Rough figures, taken from calculations and perturbed at random

{"compound": "4H-SiC", "system": "Ti in place of one Si atom beside Sc substituting for Si", "method": "approximate HSE06", "transition level below conduction band (0/-1) [eV]": 2.75}
{"compound": "HfO2", "space_group": "P21/c", "system": "+1 state of the interstitial Br atom, monoclinic", "method": "approximate r2SCAN", "migration enthalpy (within the (1 0 0) plane) [eV]": 1.68}
{"compound": "tetragonal SrTiO3", "space_group": "I4/mcm", "system": "nearest-neighbor pair of a vacancy on the Sr site and Mg replacing a Ti atom", "method": "approximate HSE06", "remark": "sensitive to the host's soft mode; the perfect host can distort, which the reference lacks; the host may rearrange around Mg_Ti–v_Sr(0); the host may rearrange around Mg_Ti(0); the host may rearrange around v_Sr(0)", "binding energy (positive if they attract) (Mg_Ti(0) + v_Sr(0) → Mg_Ti–v_Sr(0)) [eV]": 1.12}
{"compound": "wurtzite BeO", "system": "substitutional fluorine on the oxygen sublattice beside a fluorine atom occupying an oxygen site", "method": "approximate HSE06", "charge-conserving binding energy for F_O(+1) + F_O(+1) → F_O–F_O(+2) [eV]": -0.94}
{"compound": "monoclinic ZrO2", "system": "complex of C in place of one O atom and La substituting for Zr", "method": "approximate HSE06", "remark": "the host may rearrange around C_O–La_Zr(+5); C_O–La_Zr(+5) may not be converged", "transition level above valence band (+5/+3) [eV]": 2.36}
{"compound": "c-Si", "system": "1NN complex of a single H interstitial with Au substituting for Si", "method": "approximate HSE06", "binding energy for Au_Si(-1) + H_i(+1) → Au_Si–H_i(0) [eV]": 1.03}
{"compound": "beta-Ga2O3", "system": "V_O-H_i complex", "method": "approximate HSE06", "remark": "the atom fills the vacancy", "neutral binding energy [eV]": 0.69}
{"compound": "In0.5Ga0.5As, with In and Ga in alternate (001) planes (the real alloy is mostly random)", "system": "substitutional Zn on the Ga site paired with the In monovacancy at nearest-neighbour distance", "method": "approximate HSE06", "remark": "Zn_Ga–v_In(0) can rearrange into a lower defect; the host may rearrange around Zn_Ga–v_In(0); v_In can rearrange into a lower defect", "binding energy (positive if they attract) (Zn_Ga(-1) + v_In(0) + h⁺ → Zn_Ga–v_In(0)) [eV]": 1.22}
{"compound": "TiN", "system": "Ag_Ti-V_Ti pair, rock-salt", "method": "approximate r2SCAN", "rate-limiting migration barrier (in all three dimensions) [eV]": 3.43}
{"compound": "α-Al2O3", "system": "complex of Zr substituting for Al and Zr in place of one Al atom", "method": "approximate HSE06", "fixed-charge binding energy for Zr_Al(0) + Zr_Al(+1) → Zr_Al–Zr_Al(+1) [eV]": 0.43}
{"compound": "diamond", "system": "nearest-neighbor pair of a C_i interstitial and nitrogen at a carbon site", "method": "approximate HSE06", "+1/0 ionization level above the VBM [eV]": 0.99}
{"compound": "C-type Sc2O3", "system": "substitutional Mg on the Sc sublattice paired with substitutional N on the O sublattice", "method": "approximate HSE06", "binding energy (attraction positive) for Mg_Sc(-1) + N_O(0) → Mg_Sc–N_O(-1) [eV]": 0.29}
{"compound": "cassiterite (SnO2)", "system": "C on O's site", "method": "approximate HSE06", "remark": "C_O(+6) may not be converged; C_O(+4) may not be converged; the host may rearrange around C_O(+4); the host may rearrange around C_O(+6)", "transition level above valence band (+6/+4) [eV]": 1.18}
{"compound": "wurtzite GaN", "system": "substitutional Ge on the Ga site directly beside a single In atom replacing Ga", "method": "approximate HSE06", "binding energy (Fermi level at the valence band's top) [eV]": -0.16}
{"compound": "β-Si3N4", "space_group": "P63/m", "system": "1NN complex of Si substituting for N with the Al_Si substitutional defect", "method": "approximate HSE06", "transition level above valence band (+2/0) [eV]": 1.81}
{"compound": "wurtzite AlN", "system": "Al vacancy beside a S atom occupying a N site", "method": "approximate HSE06", "remark": "S_N–v_Al can rearrange into a lower defect", "+1/0 level relative to the VBM [eV]": 1.37}